# Learned estimates of DFT results for known or invented materials (not first-principles results)

[ML-DFT-r2SCAN] La3Y4BiS9 (lanthanum yttrium bismuth sulfide) (Pm): bulk elastic modulus = 69 GPa
[ML-r²SCAN+rVV10] Sc-Ga compound ScGa3 (I4/mmm), (112) face: specific surface energy = 1.19 J/m²
[ML-DFT-r2SCAN] TiTa2Si2 (I4/mmm): predicted E_gap = 0.00 eV
[ML-DFT-r2SCAN] amorphous Ni-N-Si (28 at.% N and 23 at.% Si, balance Ni) (remark: a learned potential made the glass): mass density = 6.06 g/cc
[ML-r²SCAN+rVV10] amorphous Te-As-Ge (31 at.% As and 12 at.% Ge, balance Te) (remark: a learned potential made the glass): formation energy = 0.10 eV atom⁻¹
[ML-r²SCAN+U+rVV10] Rb2NaCrCl6 (Fm-3m), (100) surface: IP = 6.07 eV
[ML-r²SCAN+rVV10] hexagonal Re(0001) grown on trirutile MgSb2O6(101) (remark: this method failed a lab check): work of separation = 2.42 J/m²
[ML-r²SCAN with HSE06's shift] amorphous P-W-O (cation ratio P:W = 77:23) (remark: a learned potential made the glass; this method failed a lab check): predicted Tauc optical gap = 4.21 eV
[ML-HSE06 + spin-orbit coupling] Si0.25Ge0.65625Sn0.09375/Si0.25Ge0.75 on Si0.25Ge0.75(001) (remark: this method failed a lab check): E_v(first layer) - E_v(second layer) = 0.22 eV
[ML-HSE06 + spin-orbit coupling] AlAsP (P content 25%)–Ge heterointerface, coherently strained to (001)-oriented GaAs (remark: this method failed a lab check): E_c(second layer) - E_c(first layer) = 0.13 eV
[ML-r²SCAN+rVV10] amorphous Si84Y12Ca4 oxynitride with 75% N (remark: a learned potential made the glass): Young's modulus (Y) = 183 GPa
[ML-DFT-r2SCAN] CuAsO4 (C2/c): hole mass = 4.1 m0